# Neural-network predictions for possibly hypothetical materials (not first-principles results)

ML-DFT (r2SCAN) run on La3Au on amorphous ZrO2 (remark: a learned potential made the glass; this method failed a lab check) finished: effective work function (EWF) = 3.57 eV